{"compound": "YPtSc", "space_group": "Pnma", "method": "ML-r2SCAN", "electron-phonon resistivity at 300 K [μΩ cm]": 104}
{"compound": "Ti3Rh", "space_group": "Cmcm", "method": "ML-r2SCAN", "electron-phonon resistivity at 300 K [μΩ cm]": 79}